Machine-learning estimates, not calculations

- I4/mmm In(110) on Pm-3m TiRe(110): estimated r2SCAN+rVV10 interface separation energy 2.93 J m-2
- Li2Te(110)/IrSb3(110) stack: estimated r2SCAN+rVV10 interface separation energy 0.77 J m-2
- LuRh2(110)/NiSi2(110) stack: estimated r2SCAN+rVV10 interface separation energy 3.82 J m-2
- I4/m Ta4N5(100) on P63/mmc BaAgP(10-10): estimated r2SCAN+rVV10 (remark: this method failed a lab check: work of separation) interface separation energy 1.02 J m-2
- P63/mmc Ti2GaC(0001) on I-42m Cu2CdGeTe4(103): estimated r2SCAN+rVV10 (remark: this method failed a lab check: work of separation) interface separation energy 3.28 J m-2
- Pnma Nb2C(100) on P21/m Ir4Si5(001): estimated r2SCAN+rVV10 interface separation energy 4.24 J m-2
- IrF3(01-12)/LaBO3(101) stack: estimated r2SCAN+rVV10 interface separation energy 1.62 J m-2
- Pd3Sn(100)/MoSe2(0001) stack: estimated r2SCAN+rVV10 (remark: this method failed a lab check: work of separation) interface separation energy 1.44 J m-2